{"compound": "cubic GaP (110) covered by fcc Th (100)", "method": "ML-r2SCAN+rVV10", "remark": "this method failed a lab check", "ideal work of separation (W_sep) [J/m2]": 2.33}
{"compound": "rock-salt LiI (100) covered by α2-Ti₃Al (0001)", "method": "ML-r2SCAN+rVV10", "remark": "this method failed a lab check", "ideal work of separation (W_sep) [J/m2]": 0.77}
{"compound": "cubic BaF₂ (111) covered by cubic TaN (100)", "method": "ML-r2SCAN+rVV10", "remark": "this method failed a lab check", "ideal work of separation (W_sep) [J/m2]": 0.86}
{"compound": "tetragonal CuInSe₂ (110) covered by orthorhombic LaOS (110)", "method": "ML-r2SCAN+rVV10", "remark": "this method failed a lab check", "ideal work of separation (W_sep) [J/m2]": 0.77}
{"compound": "hexagonal BeO (101̄0) covered by tetragonal NbAs (001)", "method": "ML-r2SCAN+rVV10", "remark": "this method failed a lab check", "ideal work of separation (W_sep) [J/m2]": 1.42}
{"compound": "cubic SiGe (110) covered by orthorhombic FeSe₂ (101)", "method": "ML-r2SCAN+rVV10", "remark": "this method failed a lab check", "ideal work of separation (W_sep) [J/m2]": 1.41}
{"compound": "C2/m Nb6C5(110) on C2/c Ta2O5(110), fit 3", "method": "ML-r2SCAN+rVV10", "remark": "this method failed a lab check", "ideal work of separation (W_sep) [J/m2]": 2.13}
{"compound": "rhombohedral InF₃ (0001) covered by hexagonal Ti (0001)", "method": "ML-r2SCAN+rVV10", "remark": "this method failed a lab check", "ideal work of separation (W_sep) [J/m2]": 4.56}
{"compound": "fcc Cu (111) covered by cubic TmMg (111), lattice match 2", "method": "ML-r2SCAN+rVV10", "remark": "this method failed a lab check", "ideal work of separation (W_sep) [J/m2]": 2.77}
{"compound": "cubic LuRh₂ (111) covered by cubic Ir (110)", "method": "ML-r2SCAN+rVV10", "remark": "this method failed a lab check", "ideal work of separation (W_sep) [J/m2]": 5.44}
{"compound": "cubic TiN (100) covered by rhombohedral LaAlO₃ (011̄2)", "method": "ML-r2SCAN+rVV10", "remark": "this method failed a lab check", "ideal work of separation (W_sep) [J/m2]": 1.39}
{"compound": "cubic TbHg (100) covered by cubic NaCl (100)", "method": "ML-r2SCAN+rVV10", "remark": "this method failed a lab check", "ideal work of separation (W_sep) [J/m2]": 0.74}
{"compound": "zinc-blende ZnTe (100) covered by tetragonal MoSi₂ (110), lattice match 2", "method": "ML-r2SCAN+rVV10", "remark": "this method failed a lab check", "ideal work of separation (W_sep) [J/m2]": 1.19}
{"compound": "Im-3m Ta(100) on Pnnm InS(100)", "method": "ML-r2SCAN+rVV10", "remark": "this method failed a lab check", "ideal work of separation (W_sep) [J/m2]": 3.13}
{"compound": "SiAsS (001) (Pnna) covered by cubic YN (100)", "method": "ML-r2SCAN+rVV10", "remark": "this method failed a lab check", "ideal work of separation (W_sep) [J/m2]": 0.48}
{"compound": "hexagonal MoTe₂ (0001) covered by rhombohedral Ti₈C₅ (011̄2)", "method": "ML-r2SCAN+rVV10", "remark": "this method failed a lab check", "ideal work of separation (W_sep) [J/m2]": 1.04}
{"compound": "fcc Rh (111) covered by bcc Na (110)", "method": "ML-r2SCAN+rVV10", "remark": "this method failed a lab check", "ideal work of separation (W_sep) [J/m2]": 1.79}
{"compound": "R-3m MoB2(01-12) on P63/mmc InSe(0001)", "method": "ML-r2SCAN+rVV10", "remark": "this method failed a lab check", "ideal work of separation (W_sep) [J/m2]": 0.94}
{"compound": "β-Mo₂N (001) covered by fcc Ag (110)", "method": "ML-r2SCAN+rVV10", "remark": "this method failed a lab check", "ideal work of separation (W_sep) [J/m2]": 2.26}
{"compound": "fcc Rh (111) covered by tetragonal WSi₂ (110), lattice match 2", "method": "ML-r2SCAN+rVV10", "remark": "this method failed a lab check", "ideal work of separation (W_sep) [J/m2]": 5.32}
{"compound": "tetragonal AgYTe₂ (001) covered by SiO₂ (110) (I4̄2d)", "method": "ML-r2SCAN+rVV10", "remark": "this method failed a lab check", "ideal work of separation (W_sep) [J/m2]": 1.34}
{"compound": "Fm-3m HfN(100) on Fm-3m Li2Te(111)", "method": "ML-r2SCAN+rVV10", "remark": "this method failed a lab check", "ideal work of separation (W_sep) [J/m2]": 0.72}
{"compound": "P63/mmc CuAlO2(10-10) on P63/mmc MoS2(0001)", "method": "ML-r2SCAN+rVV10", "remark": "this method failed a lab check", "ideal work of separation (W_sep) [J/m2]": 0.39}
{"compound": "cubic YNiBi (110) covered by rock-salt MgO (100)", "method": "ML-r2SCAN+rVV10", "remark": "this method failed a lab check", "ideal work of separation (W_sep) [J/m2]": 0.70}